Neural-network predictions (not simulated directly).

We ran ML-r2SCAN with HSE06 band edges on GaN(10-10) covered by TiPdGe (remark: this method failed a lab check) and found that its barrier height ΦBn is 0.7 eV.